1. iridium diphosphide (#14), As_P, under the most favorable growth conditions for the defect: ML-r2SCAN with HSE06 band edges (remark: further charges may be stable) formation energy with Fermi level in mid gap 0.13 eV
2. GaAs/ZnSTe (Te fraction 0.8125) heterojunction, pseudomorphic on InAs(110): ML-HSE06 + SOC (remark: this method failed a lab check) electron barrier from the first layer into the second 1.12 eV
3. Ba₂AcPuO₆ (#14): ML-r2SCAN+rVV10 hole mass 7.8 m_e
4. MgRh₂F₉ (#150): ML-DFT-r2SCAN shear modulus 29.1 GPa
5. ScGa (P4/mmm), (100) surface: ML-DFT-r2SCAN work function 4.01 eV
6. Ga₂AlN₃ (#44), Co_N: ML-DFT-HSE06 (remark: further charges may be stable) transition level above valence band (0/-1) 2.73 eV
7. Pt₃SnBi₂ (#63), (101)-oriented surface: ML-DFT-r2SCAN surface energy 0.76 J/m²
8. Ag2MgGe2Sb3As8 (P-4): ML-DFT-HSE06 predicted band gap 0.00 eV
9. PtTe/1L MoTe₂ contact: ML-r2SCAN+rVV10 unrelaxed work of separation 0.35 J/m²
10. Gd₃AgAu₂ (#123), Ag–Au antisite pair, charge: 0: ML-DFT-r2SCAN energy to exchange two nearby atoms 0.03 eV
11. C₂H₈I₃NSn (#33), (100)-oriented surface: ML-r2SCAN+rVV10 surface energy 0.14 J/m²
12. hexagonal Ru₂B₃(101̄0)/monoclinic MnPS₃(001): ML-r2SCAN+rVV10 (remark: this method failed a lab check) work of separation 0.70 J/m²